ML estimates for materials that may not exist:

Formula; Symmetry; Functional; ε(0)
Cl1 Cu2 H3 O3; #5; ML-r²SCAN and PBEsol+U; 8.1
Au1 Cs2 S4 V1; #70; ML-r²SCAN and r²SCAN+rVV10; 7.5
Ca1 O9 Pd4; #15; ML-r²SCAN; 13.2
CaGa4S7; Pmn21; ML-r²SCAN; 10.3